Properties predicted by machine learning

We ran ML-DFT (r2SCAN) on triclinic Fr4Sn2Te9RhPb6 [P1] and found that its hole mass is 2.13 m_e.
We ran ML-r²SCAN+rVV10, without spin-orbit coupling, over all directions on Sr3SnTa4O15 [P4/mbm] and found that its mean electron effective mass is 0.72 m_e.
We ran ML-hybrid DFT (HSE06) on a (1 1 0) slab of tetragonal ordered Sn0.8Ge0.2S [I4] (from the bulk band edges) and found that its ionization energy is 4.54 eV.
We ran ML-HSE06 + SOC on InP0.25As0.75/Al0.375Ga0.625As0.375Sb0.625 grown on InAs(001) (remark: this method failed a lab check) and found that its hole barrier from the first layer into the second is -0.41 eV.
We ran ML-r²SCAN+rVV10 on Fm-3m Pt(100) on R3c LiNbO3(11-20) (remark: this method failed a lab check) and found that its work of separation is 1.34 J/m².
We ran ML-DFT (r2SCAN) on tetragonal WPt3Ni6Zn6 [P4/mmm] and found that its predicted band gap is 0.00 eV.
We ran ML-DFT (r2SCAN) on Sc5Ru4Si [P4/mmm] and found that its plasma frequency is 5.30 eV.
We ran ML-DFT (r2SCAN) on the (10-10) surface of Rb3Sb3TiO12 [R-3m] and found that its ionization energy is 5.22 eV.
When a (1 0 0) slab of orthorhombic Zr2MgBaO6 [Imm2] is calculated with an ML model of the study of adsorption in HSE06+D4 (starting from r²SCAN's structures), the adsorption energy of H by HSE06+D4 is 0.67 eV.
When a Si vacancy defect (Vac_Si) in monoclinic BeSi2 [C2/c] is calculated with ML-hybrid DFT (HSE06) (remark: further charges may be stable), the transition level above valence band (+1/0) is 0.23 eV.
We ran ML-r²SCAN+rVV10 on GeSe(100) deposited on CdP2(100), fit 2 (remark: this method failed a lab check) and found that its work of separation is 0.50 J/m².
We ran ML-DFT (r2SCAN) on orthorhombic Zn2Sr [Imma] (remark: without LO-TO splitting) and found that its highest zone-center phonon frequency is 153 cm-1.
We ran ML-DFT (r2SCAN) on amorphous Al2O3 with a crystalline Mo3Os overlayer (remark: a learned potential made the glass; this method failed a lab check) and found that its effective work function is 4.39 eV.
We ran ML-r²SCAN with hybrid band edges on amorphous Y2Si2O7 on GaN (remark: a learned potential made the glass; this method failed a lab check) and found that its electron barrier is 2.74 eV.
We ran ML-r²SCAN+U on monoclinic TaScFeO5 [P21/c] (remark: without LO-TO splitting) and found that its highest zone-center phonon frequency is 825 cm-1.
When tetragonal Ti2Ta3HfGe2 [P42/n] is calculated with ML-r²SCAN+rVV10, quasi-harmonic to first order, the mean linear thermal expansion at 300 K by r2SCAN is 7.0 10⁻⁶/K.
When a (1 0 0) slab of orthorhombic Nb2Mn2O7 [Cmc21] (from the bulk band edges) is calculated with ML-hybrid DFT (HSE06), the ionization energy is 6.35 eV.
We ran ML-r²SCAN+rVV10 on Mo2C(010) deposited on cubic CdS(110) (remark: this method failed a lab check) and found that its work of separation is 2.06 J/m².
When amorphous titanium germanium zirconium aluminum oxide (Ge/(Ti+Ge+Zr+Al) = 0.33, Zr/(Ti+Ge+Zr+Al) = 0.2, Al/(Ti+Ge+Zr+Al) = 0.12) is calculated with ML-DFT (r2SCAN) (remark: a learned potential made the glass), the static dielectric constant is 15.2.
We ran ML-DFT (r2SCAN) on the (104) surface of LuAgAs2 [P4/nmm] and found that its surface energy is 0.89 J/m2.
We ran ML-r²SCAN+rVV10 on amorphous Sn47Mg33In11Ga9 oxide (remark: a learned potential made the glass) and found that its formation energy is -2.09 eV/atom.
When Ge2Sb2Te5(0001)/SrAu2O4(100) is calculated with ML-r²SCAN+rVV10 with HSE06 band edges, the valence offset (film less substrate) is 1.90 eV.
We ran ML-DFT (r2SCAN) on NaMg2(BO3)Cl2 [R32] and found that its shear modulus is 25.3 GPa.
We ran ML-DFT (r2SCAN) on a-SiAlON (28.3 at.% Si, 13.3 at.% Al, 22.2 at.% O and 36.2 at.% N) (remark: a learned potential made the glass) and found that its static dielectric constant is 8.1.
We ran ML-r²SCAN+rVV10 on a film of Ru(0001) on aluminium diboride-type YB2(10−11) (remark: this method failed a lab check) and found that its work of separation is 3.75 J/m².
When cubic TaKO3 is calculated with ML-r²SCANh, the electronic permittivity is 4.63.
When a film of Mg(0001) on fluorite-type ThO2(110) is calculated with ML-r²SCAN+rVV10 with HSE06 band edges, the electron barrier is 2.02 eV.
We ran an ML model of the study of adsorption in HSE06 (starting from r²SCAN's structures) on a (1 1 0) slab of monoclinic OsRuTe4 [P21/c] and found that its adsorption energy of O by HSE06 is 1.20 eV.
We ran ML-DFT (r2SCAN) on amorphous HfSiO4 with a Si3Pt overlayer (remark: a learned potential made the glass; this method failed a lab check) and found that its effective work function is 4.23 eV.
We ran ML-HSE06 on a learned potential's paths on Ru migration by the vacancy mechanism in AlSi3Ru4 [P-1] (path: the easiest) and found that its migration barrier is 3.20 eV.
We ran ML-r²SCAN with HSE06 band edges on La2Sn5 on InGaP2(110) (remark: this method failed a lab check) and found that its electron barrier is 0.87 eV.
When C on the N site (C_N) in monoclinic ordered Ga0.125Al0.875N [Cm] is calculated with ML-hybrid DFT (HSE06) (remark: further charges may be stable), the transition level above valence band (0/-1) is 1.65 eV.